{"formula": "non-crystalline yttrium zirconium oxide (Zr/(Y+Zr) = 0.41)", "xc": "ML-r2SCAN+rVV10", "remark": "a learned potential made the glass", "formation energy [eV/atom]": -3.77}
{"formula": "non-crystalline Se-Ge-Sb-Si (14 at.% Ge, 13 at.% Sb and 11 at.% Si, balance Se)", "xc": "ML-r2SCAN+rVV10", "remark": "a learned potential made the glass", "formation energy [eV/atom]": -0.26}
{"formula": "non-crystalline Si-S-Te (18 at.% S and 7 at.% Te, balance Si)", "xc": "ML-r2SCAN+rVV10", "remark": "a learned potential made the glass", "formation energy [eV/atom]": -0.01}
{"formula": "non-crystalline hafnium tantalum lanthanum oxide (Hf₀.₈₂Ta₀.₀₉La₀.₀₉O₂)", "xc": "ML-r2SCAN+rVV10", "remark": "a learned potential made the glass", "formation energy [eV/atom]": -3.69}
{"formula": "amorphous Zr42Si33Ti25 oxide", "xc": "ML-r2SCAN+rVV10", "remark": "a learned potential made the glass", "formation energy [eV/atom]": -3.32}
{"formula": "amorphous In16Sb20Ge10Se54", "xc": "ML-r2SCAN+rVV10", "remark": "a learned potential made the glass", "formation energy [eV/atom]": -0.27}
{"formula": "non-crystalline GeAlZrBON (17.4 at.% Ge, 16.9 at.% Al, 6.2 at.% Zr, 4 at.% B, 9.4 at.% O and 46.1 at.% N)", "xc": "ML-r2SCAN+rVV10", "remark": "a learned potential made the glass", "formation energy [eV/atom]": -1.20}
{"formula": "non-crystalline Ga-As-S-Ge (22 at.% As, 17 at.% S and 16 at.% Ge, balance Ga)", "xc": "ML-r2SCAN+rVV10", "remark": "a learned potential made the glass", "formation energy [eV/atom]": -0.22}
{"formula": "amorphous Hf86Ti8Co6 oxynitride with 42% N", "xc": "ML-r2SCAN+rVV10", "remark": "a learned potential made the glass", "formation energy [eV/atom]": -2.76}
{"formula": "non-crystalline HfBON (33.4 at.% Hf, 8.3 at.% B, 16.3 at.% O and 42 at.% N)", "xc": "ML-r2SCAN+rVV10", "remark": "a learned potential made the glass", "formation energy [eV/atom]": -2.11}
{"formula": "non-crystalline calcium hafnium aluminum indium oxide (Hf/(Ca+Hf+Al+In) = 0.21, Al/(Ca+Hf+Al+In) = 0.11, In/(Ca+Hf+Al+In) = 0.04)", "xc": "ML-r2SCAN+rVV10", "remark": "a learned potential made the glass", "formation energy [eV/atom]": -3.25}
{"formula": "non-crystalline As-Ge-Zn (24 at.% Ge and 24 at.% Zn, balance As)", "xc": "ML-r2SCAN+rVV10", "remark": "a learned potential made the glass", "formation energy [eV/atom]": -0.06}